Surrogate-model predictions

crystal; space group; system; method; remark; (5+/3+) charge transition level above the VBM [eV]
HfO2; Pca21; F on O's site next to interstitial C; estimated HSE06 hybrid DFT; shallow levels aren't counted; 2.87